Estimated by a model fitted to DFT

## m-HfO2, complex formed by interstitial Ni and substitutional La on the Hf site
ML-estimated hybrid DFT (HSE06) results
binding energy of the complex (energy released on pairing) for neutral defects: 3.11 eV